Machine-learning estimates, not calculations

cubic Sc2O3 (Ia-3), substitutional Na on the Sc site immediately neighbouring a single H interstitial / estimated HSE06 (remark: shallow levels aren't counted) / -1/-3 level relative to the VBM: 4.47 eV
Si2N2O (Cmc21), C migration by the interstitial mechanism, orthorhombic, charge -2 / surrogate HSE06 / migration barrier: 2.21 eV